Estimated by a model fitted to DFT

formula & space group & system & theory & remark & result \\
\hline
germanium-I & - & nearest-neighbor Sb_Ge–Li_i pair & ML-HSE06 hybrid DFT & shallow levels aren't counted & E(2+/0) - E_VBM 0.64 eV \\
corundum (aluminum(III) oxide) & - & nearest-neighbor N_O–Cr_i pair & ML-predicted HSE06 hybrid DFT & shallow levels aren't counted & E(5+/4+) - E_VBM 0.14 eV \\
alpha-quartz germanium(IV) oxide & P3121 & nearest-neighbor Ta_Ge–F_i pair & ML-estimated HSE06 hybrid DFT & shallow levels aren't counted & E(2+/1+) - E_VBM 0.06 eV \\
diamond (carbon) & - & nearest-neighbor Si_C–Ti_C pair & ML-predicted HSE06 hybrid DFT & shallow levels aren't counted & E(0/1-) - E_VBM 4.36 eV \\
baddeleyite-type hafnium(IV) oxide & - & nearest-neighbor Mn_Hf–Sn_Hf pair & ML-HSE06 hybrid DFT & shallow levels aren't counted & E(2-/4-) - E_VBM 4.89 eV \\
wurtzite AlN & P63mc & Lu on Al's site next to O on N's site & ML-predicted HSE06 hybrid DFT & shallow levels aren't counted & E(0/1-) - E_VBM 4.94 eV \\
zinc-blende GaAs & F-43m & Cl on As's site next to Hf on Ga's site & ML-HSE06 hybrid DFT & shallow levels aren't counted & E(3+/1+) - E_VBM 0.49 eV \\
h-BN & P63/mmc & K on B's site next to N on B's site & ML-estimated HSE06 hybrid DFT & shallow levels aren't counted & E(1+/0) - E_VBM 1.26 eV \\
wurtzite GaN & P63mc & interstitial C next to interstitial Ni & ML-estimated HSE06 hybrid DFT & shallow levels aren't counted & E(0/1-) - E_VBM 2.95 eV \\
anatase TiO2 & I41/amd & Mg on Ti's site next to S on O's site & estimated HSE06 hybrid DFT & shallow levels aren't counted & E(2+/0) - E_VBM 2.35 eV \\
HfZrO4 (hafnium zirconate) & Pc & nearest-neighbor Cu_Hf–La_Hf pair, atomically ordered alloy & estimated HSE06 hybrid DFT & shallow levels aren't counted & E(1+/0) - E_VBM 0.58 eV \\
rhombohedral LaAlO3 & R-3c & Ga on Al's site next to O on La's site & ML-predicted HSE06 hybrid DFT & shallow levels aren't counted & E(2+/1+) - E_VBM 0.85 eV \\
3C-carborundum & - & nearest-neighbor Se_Si–Vac_Si pair & surrogate HSE06 hybrid DFT & shallow levels aren't counted & E(2+/1+) - E_VBM 0.12 eV \\
beta-trisilicon tetranitride & - & nearest-neighbor P_Si–Zr_Si pair & ML-predicted HSE06 hybrid DFT & shallow levels aren't counted & E(1-/2-) - E_VBM 4.73 eV \\
low quartz (silicon(IV) oxide) & - & nearest-neighbor Vac_O–Cr_i pair & estimated HSE06 hybrid DFT & shallow levels aren't counted & E(4+/2+) - E_VBM 0.64 eV \\
c-elemental silicon & - & nearest-neighbor Cr_i–Cu_i pair & ML-predicted HSE06 hybrid DFT & shallow levels aren't counted & E(1+/0) - E_VBM 1.07 eV \\
monoclinic zirconium(IV) oxide & - & nearest-neighbor As_O–Ge_Zr pair & ML-estimated HSE06 hybrid DFT & shallow levels aren't counted & E(7+/5+) - E_VBM 0.64 eV \\
alpha-calcium difluoride & - & nearest-neighbor La_Ca–S_F pair & estimated HSE06 hybrid DFT & shallow levels aren't counted & E(0/1-) - E_VBM 9.39 eV \\
hexagonal La2O3 & P-3m1 & F on O's site next to Ga on La's site & ML-estimated HSE06 hybrid DFT & shallow levels aren't counted & E(1+/1-) - E_VBM 4.2 eV \\
HfSiO4 (hafnium(IV) silicate) & I41/amd & nearest-neighbor Lu_Si–Nb_Hf pair & surrogate HSE06 hybrid DFT & shallow levels aren't counted & E(1+/0) - E_VBM 0.77 eV \\
InGaZnO4 (indium gallium zinc oxide) & P2/m & nearest-neighbor Al_In–P_In pair, atomically ordered alloy & ML-HSE06 hybrid DFT & shallow levels aren't counted & E(2+/0) - E_VBM 2.83 eV \\
MgO (magnesium monoxide) & Fm-3m & nearest-neighbor La_Mg–N_O pair & ML-predicted HSE06 hybrid DFT & shallow levels aren't counted & E(2+/1+) - E_VBM 0.62 eV \\
zinc-blende indium monophosphide & F-43m & nearest-neighbor As_In–Si_P pair & estimated HSE06 hybrid DFT & shallow levels aren't counted & E(0/1-) - E_VBM 1.18 eV \\
zinc-blende GaP & F-43m & Cl on P's site next to interstitial P & ML-estimated HSE06 hybrid DFT & shallow levels aren't counted & E(1+/0) - E_VBM 1.65 eV \\